Rough figures, taken from calculations and perturbed at random

We ran approximate HSE06 on S replacing a P atom paired with Te on the P site in zinc-blende GaP [F-43m] (remark: the host may rearrange around S_P–Te_P(0)) and found that its CBM-referenced depth of ε(+2/0) is 1.31 eV.
When Zn(i) [+2] in monoclinic ZrO2 is calculated with approximate r2SCAN, the activation energy for migration (within the (1 0 0) plane) is 1.93 eV.
When Au_Ta–V_Ta pair in bcc Ta is calculated with approximate r2SCAN, the migration barrier (in all three dimensions) is 1.31 eV.
We ran approximate HSE06 on Mg in place of one Sc atom next to Zr replacing a Sc atom in cubic Sc2O3 and found that its ε(0/-2) above the valence band maximum is 5.26 eV.
When N atom at an interstitial site, q = -3 in zircon, ZrSiO4 is calculated with approximate r2SCAN, the diffusion barrier (in all three dimensions) is 1.36 eV.
When the Ga_Al-V_Al complex in α-Al2O3 is calculated with approximate HSE06 (remark: Ga_Al–v_Al can rearrange into a lower defect), the 0/-1 thermodynamic level (from VBM) is 0.97 eV.
We ran approximate HSE06 on mobile interstitial Ag in charge state 0 in Si3N4 (β-phase, unpaired electrons: 1) and found that its diffusion barrier (along [0 0 1]) is 0.08 eV.
When a V_O vacancy next to a H_i interstitial in hafnon, HfSiO4 is calculated with approximate HSE06 (remark: the atom fills the vacancy), the binding energy (positive if they attract) (Fermi level at mid-gap) is 2.32 eV.
When the Y monovacancy next to Si at a site normally held by Y in bixbyite Y2O3 is calculated with approximate HSE06 (remark: the host may rearrange around Si_Y–v_Y(-4); Si_Y–v_Y(-4) may not be converged), the energy of the -2/-4 transition above the valence band top is 5.15 eV.
When B on the Si sublattice and the Si monovacancy side by side in silicon is calculated with approximate HSE06, the binding energy (attraction positive) for B_Si(-1) + v_Si(+2) → B_Si–v_Si(+1) is 1 eV.
When interstitially diffusing Br, q = -1 in YOF (rhombohedral) is calculated with approximate HSE06 (remark: In r2SCAN a form with the displaced host atom further from the guest, or the host further rearranged, lies up to 0.3 eV below the lowest compact form), the migration barrier (within the (0 0 1) plane) is 1.31 eV.
When the first-neighbour pair formed by the V_O defect and the V_Ti defect in rutile TiO2 is calculated with approximate HSE06 (remark: sensitive to the host's soft mode; the host may rearrange around v_O–v_Ti(+2); a lower state of v_O–v_Ti(+2) may be missing; the host may rearrange around v_Ti(0)), the pair binding energy at total charge +2 is 0.35 eV.
When Ba substituting for Hf next to a Cu atom at an interstitial site in monoclinic HfO2 is calculated with approximate HSE06 (remark: Ba_Hf–Cu_i(+3) may not be converged; the host may rearrange around Ba_Hf–Cu_i(+3); the host may rearrange around Ba_Hf(+1); a lower state of Ba_Hf(+1) may be missing), the binding energy (positive if they attract) (Ba_Hf(+1) + Cu_i(+2) → Ba_Hf–Cu_i(+3)) is -0.2 eV.
We ran approximate HSE06 on the Ge_La substitutional defect immediately neighbouring Y substituting for La in hexagonal La2O3 [P-3m1] (remark: Ge_La–Y_La(-1) has rearranged away from the named sites; the host may rearrange around Ge_La–Y_La(-1)) and found that its energy gain upon Ge_La(-1) + Y_La(0) → Ge_La–Y_La(-1) is 0.23 eV.
When Be on Al's site next to interstitial H in w-AlN is calculated with approximate HSE06, the binding energy for Be_Al(-1) + H_i(+1) → Be_Al–H_i(0) is 2.2 eV.
We ran approximate HSE06 on the first-neighbour pair formed by an extra F atom between lattice sites and Sn substituting for In in crystalline InGaZnO4, with Ga and Zn ordered in rows (remark: Sn_In–F_i(0) is lower with its parts further apart; Sn_In–F_i can rearrange into a lower defect; F_i can rearrange into a lower defect) and found that its binding energy (positive if they attract) (Sn_In(+1) + F_i(-1) → Sn_In–F_i(0)) is 0.21 eV.
We ran approximate HSE06 on the nearest-neighbour pair of a vacant Ga site and Sn on the Ga sublattice in β-Ga2O3 (remark: Sn_Ga–v_Ga(+2) can rearrange into a lower defect; the host may rearrange around Sn_Ga–v_Ga(+2); Sn_Ga–v_Ga can rearrange into a lower defect) and found that its transition level for +2/0 relative to the VBM is 1.53 eV.
When a complex of B at a Si site and P in place of one C atom in 4H-SiC is calculated with approximate HSE06 (remark: B_Si–P_C(0) can rearrange into a lower defect), the charge-neutral pair binding energy is 5.14 eV.
We ran approximate r2SCAN on Si in interstitial configuration in charge state +2 in In0.5Ga0.5As, with In and Ga in alternate (001) planes (the real alloy is mostly random) and found that its rate-limiting migration barrier (within the (0 0 1) plane) is 0.92 eV.
We ran approximate HSE06 on a nearest-neighbor pair of N in place of one P atom and Mg substituting for In in zinc-blende InP and found that its neutral-state association energy is 0.84 eV.
When Fe interstitial, q = +3 in SnO2 [P42/mnm] (rutile, unpaired electrons: 5) is calculated with approximate HSE06, the diffusion barrier (along [0 0 1]) is 0.78 eV.
When C on O's site next to Ga on In's site in bixbyite In2O3 is calculated with approximate HSE06 (remark: C_O–Ga_In(+6) may not be converged; C_O(+6) may not be converged), the binding energy (attraction positive) for C_O(+6) + Ga_In(0) → C_O–Ga_In(+6) is 1.47 eV.
When the Al_Zn–V_Zn complex [-1] in zinc-blende ZnSe is calculated with approximate HSE06, the activation energy for migration (in all three dimensions) is 1.3 eV.
When Si on the B site beside B in place of one N atom in hexagonal BN is calculated with approximate HSE06, the charge-neutral pair binding energy is 2 eV.
When Ca-site Na with an adjacent Ca vacancy [-3] in CaF2 [Fm-3m] (fluorite-type) is calculated with approximate HSE06 (remark: The guest and the vacancy have formal charges of one sign, so they may repel, and be kept together only by the definition), the migration barrier (in all three dimensions) is 1.9 eV.
We ran approximate HSE06 on Mg on Ga's site next to interstitial Ga in wurtzite GaN (remark: Mg_Ga–Ga_i(+2) has rearranged away from the named sites) and found that its complex binding energy for total charge +2 is 3.96 eV.
We ran approximate HSE06 on the 1NN complex of C on the O sublattice with substitutional F on the O site in Hf0.5Zr0.5O2 in hafnia's polar orthorhombic form, with Hf and Zr in alternate (001) planes and found that its thermodynamic +1/-1 level above the valence band is 2.78 eV.
When a N_S substitution paired with a vacant W site in tungstenite (WS2) [P63/mmc] is calculated with approximate HSE06 (remark: N_S–v_W(-3) may not be converged; v_W(-3) may not be converged), the binding energy (positive if they attract) (Fermi level at the conduction band's bottom) is -1.17 eV.
When diffusing Mo interstitials in the 0 charge state in diamond is calculated with approximate HSE06 (remark: At the highest saddle the closed shell isn't the lowest electronic state), the rate-limiting migration barrier (in all three dimensions) is 4.21 eV.
We ran approximate HSE06 on the C_O-Ga_Si pair in alpha-quartz SiO2 [P3221] (remark: C_O–Ga_Si(+3) can rearrange into a lower defect; C_O–Ga_Si(+3) may not be converged; C_O–Ga_Si can rearrange into a lower defect; the host may rearrange around C_O–Ga_Si(+3)) and found that its binding energy (attraction positive) for C_O(+2) + Ga_Si(+1) → C_O–Ga_Si(+3) is 6.49 eV.
When mobile interstitial Ge carrying total charge +2 in Y3Al5O12 (garnet) is calculated with approximate r2SCAN, the migration barrier (along [1 1 -1]) is 1.17 eV.
When a single Cd vacancy immediately neighbouring a vacancy on the Cd sublattice in zinc-blende CdTe is calculated with approximate HSE06 (remark: v_Cd–v_Cd can rearrange into a lower defect), the binding energy of the complex formed via v_Cd(-2) + v_Cd(0) → v_Cd–v_Cd(-2) is 0.39 eV.